Crystal	Symmetry	Functional	Result
SrMnRhGe2	I-4m2	ML-r2SCAN meta-GGA	plasma frequency 2.91 eV
(0001)-oriented Sr3Pd7Si2 surface	R-3m	an ML model of the study of adsorption in HSE06 (starting from r2SCAN's structures)	adsorption energy of OH by HSE06 -1.10 eV
(001)-oriented K5Ti2Mn3Ni20 surface	P4/nmm	ML-r2SCAN meta-GGA	surface energy 0.07 J/m2
Pd(001) on top of ZnAl2O4(001)	-	ML-r2SCAN+rVV10 with HSE06 band edges	electron barrier 3.05 eV